1. Ba9La2Ti12S36 [Cm, No. 8]: ML-r2SCAN (remark: without LO-TO splitting) maximum zone-center phonon frequency (no LO-TO splitting) 446 1/cm